Machine-learning estimates, not calculations

Calculations on a nearest-neighbor pair of Ta at a Zn site and Be on the Zn site in wurtzite ZnO with ML-predicted HSE06 yield an energy gain upon Be_Zn(0) + Ta_Zn(+1) → Be_Zn–Ta_Zn(+1) of 0.15 eV. With surrogate HSE06, we obtain for Nb on Zr's site next to P on Zr's site in monoclinic ZrO2 a binding energy with the Fermi level at the host's own trapped hole's level of 0.03 eV. With ML-estimated HSE06, we obtain for a nearest-neighbor pair of zinc in place of one silicon atom and an indium atom occupying a silicon site in Si-I a binding energy (positive if they attract) (In_Si(0) + Zn_Si(0) → In_Si–Zn_Si(0)) of 1.47 eV. Calculations on a vacancy left by a missing Hf atom in the first coordination shell of an empty Hf lattice site in monoclinic HfO2 in P21/c with ML-HSE06 (remark: shallow levels aren't counted) yield a transition level above valence band (-3/-4) of 2.26 eV. With ML-estimated HSE06, we obtain for Zn occupying one Si site as a nearest neighbour of interstitial Cr in α-quartz SiO2 in P3221 a charge-conserving binding energy for Zn_Si(-2) + Cr_i(0) → Zn_Si–Cr_i(-2) of 0.76 eV. With ML-estimated HSE06, we obtain for a complex of a zinc atom occupying an yttrium site and a Mn_i interstitial in cubic Y2O3 (remark: shallow levels aren't counted) a transition level above valence band (0/-1) of 4.11 eV. Calculations on vanadium in an interstitial position complexed with B incorporated on the Si sublattice in 4H-SiC with ML-HSE06 yield a binding energy (positive if they attract) (B_Si(-1) + vanadium_i(0) → B_Si–vanadium_i(-1)) of 1.04 eV. With surrogate HSE06, we obtain for substitutional S on the O site adjacent to Ga on the O sublattice in θ-Al2O3 (remark: shallow levels aren't counted) a ε(0/-1) − E_V of 3.99 eV. With surrogate HSE06, we obtain for Cl at an O site paired with interstitial O in hexagonal La2O3 a reaction energy gain for Cl_O(+2) + O_i(+2) → Cl_O–O_i(+4) of 0.01 eV. With ML-estimated HSE06, we obtain for substitutional strontium on the lanthanum sublattice next to zirconium at a lanthanum site in rhombohedral LaAlO3 (remark: shallow levels aren't counted) a +2/+1 charge-state transition energy above the VBM of 0.06 eV. With ML-HSE06, we obtain for the Te_O-Li_i pair in HfZrO4 in Pc (an ordered alloy) a defect-pair binding energy for Te_O(0) + Li_i(-1) → Te_O–Li_i(-1) of 0.75 eV. With ML-predicted HSE06, we obtain for interstitial K and Ga on the Zn sublattice on neighbouring sites in InGaZnO4 in P2/m (an ordered alloy) a binding energy (positive if they attract) (Fermi level at the conduction band's bottom) of -0.5 eV. With ML-estimated HSE06, we obtain for the first-neighbour pair formed by Fe substituting for In and the S_P substitutional defect in zinc-blende InP in F-43m a binding energy (positive if they attract) (Fe_In(0) + S_P(+1) → Fe_In–S_P(+1)) of 0.12 eV. With ML-HSE06, we obtain for a nearest-neighbor pair of iron on the gallium site and a bromine atom occupying a nitrogen site in wurtzite GaN in P63mc an energy released by the reaction Br_N(+2) + Fe_Ga(-1) → Br_N–Fe_Ga(+1) of 1.65 eV. With ML-HSE06, we obtain for Al on Si's site next to Te on N's site in beta-Si3N4 in P63/m a binding energy of the complex formed via Al_Si(0) + Te_N(+2) + h⁺ → Al_Si–Te_N(+3) of 1.71 eV. Calculations on diffusing Ru interstitials in charge state 0 in wurtzite AlN with estimated HSE06 yield an activation energy for migration of 1.47 eV. Calculations on Se on C's site next to Sn on C's site in C in Fd-3m with ML-estimated HSE06 yield a stabilization energy of the pair in Se_C(+1) + Sn_C(0) → Se_C–Sn_C(+1) of -1.37 eV. With estimated HSE06, we obtain for a nearest-neighbor pair of nitrogen on the oxygen site and gallium replacing a titanium atom in anatase (TiO2) a binding energy of the pair in charge state +4 of 1.2 eV. With ML-HSE06, we obtain for the Mo_Ga-K_i complex in monoclinic Ga2O3 a binding energy when E_F lies at the host's own trapped hole's level of -1.02 eV. With ML-HSE06, we obtain for the Sr_In-Cu_i complex in bixbyite In2O3 (remark: shallow levels aren't counted) a location of ε(+2/+1) above the valence band edge of 0.59 eV. With ML-predicted r2SCAN, we obtain for mobile interstitial Ag in the +2 charge state in MoS2 in P63/mmc (bulk 2H) a migration energy of 0.69 eV. With ML-predicted HSE06, we obtain for the Si_As-Te_As pair in ZB GaAs a binding energy for Si_As(-1) + Te_As(+1) → Si_As–Te_As(0) of 0.28 eV.